Machine-learning estimates, not calculations

* ferroelectric orthorhombic hafnium oxide, Mg_Hf-O_i: ML-predicted DFT-HSE06 binding energy (positive if they attract) (Mg_Hf(0) + O_i(0) → Mg_Hf–O_i(0)) 1.59 eV